Estimates for ideal, clean interfaces

Task: estimate the ML-predicted r²SCAN+rVV10 result for tetragonal CuAu(110) deposited on cubic Rb₂Te(111) (remark: this method failed a lab check: work of separation).
Answer: work of separation 0.58 J/m²

Task: estimate the ML-predicted r²SCAN+rVV10 result for Pm-3m Na3OCl(110) on Fd-3m ZnRh2O4(110).
Answer: work of separation 2 J/m²

Q: What does ML-predicted r²SCAN+rVV10 give for P-6m2 WC(11-20) on P63/mmc Hf(0001)?
A: The work of separation is 5.04 J/m².

Task: estimate the ML-predicted r²SCAN+rVV10 result for 3C-Ag(111) deposited on orthorhombic CaH₂(100) (remark: this method failed a lab check: work of separation).
Answer: work of separation 1.02 J/m²

Q: What does ML-predicted r²SCAN+rVV10 give for hexagonal LaBr₃(101̄0) deposited on α-B₆O(0001)?
A: The work of separation is 0.5 J/m².

Task: estimate the ML-predicted r²SCAN+rVV10 result for tetragonal Nb₃Si(100) deposited on monoclinic Ni₃Sn₄(100).
Answer: work of separation 3.63 J/m²

Task: estimate the ML-predicted r²SCAN+rVV10 result for cubic Fe(110) deposited on hexagonal Pt₂B(101̄0).
Answer: work of separation 4.41 J/m²

Q: What does ML-predicted r²SCAN+rVV10 give for TiAl3-type NbGa₃(101) deposited on cubic CuI(110) (remark: this method failed a lab check: work of separation)?
A: The work of separation is 1.11 J/m².